Approximate values from a learned model for known or invented materials.

[ML-HSE06 + SOC] interface of GaAs₁₋ₓSbₓ (x = 0.9375) with AlₓGa₁₋ₓAs (x = 0.5625) on Ge(110) (remark: this method failed a lab check): hole barrier from the first layer into the second layer = 1.49 eV
[ML-HSE06 + SOC] interface of InₓGa₁₋ₓAs (x = 0.5) with In₀.₁₈₇₅Al₀.₀₆₂₅Ga₀.₇₅As on In₀.₂₅Ga₀.₇₅As(001) (remark: this method failed a lab check): hole barrier from the first layer into the second layer = 0.10 eV
[ML-HSE06 + SOC] interface of InAs with HgₓZn₁₋ₓTe (x = 0.1875) on ZnTe(001) (remark: this method failed a lab check): hole barrier from the first layer into the second layer = -0.10 eV
[ML-HSE06 + SOC] Al0.75Ga0.25As0.3125Sb0.6875/In0.75Al0.25As on InP(001) (remark: this method failed a lab check): hole barrier from the first layer into the second layer = 0.37 eV
[ML-HSE06 + SOC] interface of GaP with ZnₓMg₁₋ₓSe (x = 0.6875) on Al₀.₈₇₅Ga₀.₁₂₅P(110) (remark: this method failed a lab check): hole barrier from the first layer into the second layer = 0.48 eV
[ML-HSE06 + SOC] interface of Zn₀.₇₅Mg₀.₂₅S₀.₃₁₂₅Te₀.₆₈₇₅ with AlₓGa₁₋ₓP (x = 0.625) on Al₀.₅Ga₀.₅P(001) (remark: this method failed a lab check): hole barrier from the first layer into the second layer = 0.86 eV
[ML-HSE06 + SOC] interface of In₀.₁₈₇₅Al₀.₀₆₂₅Ga₀.₇₅As with GaAs₁₋ₓPₓ (x = 0.1875) on InP(001) (remark: this method failed a lab check): hole barrier from the first layer into the second layer = -0.07 eV
[ML-HSE06 + SOC] interface of MgₓZn₁₋ₓO (x = 0.3125) with InₓAl₁₋ₓN (x = 0.125) on Cd₀.₁₂₅Zn₀.₈₇₅O(0001) (remark: this method failed a lab check): hole barrier from the first layer into the second layer = 0.13 eV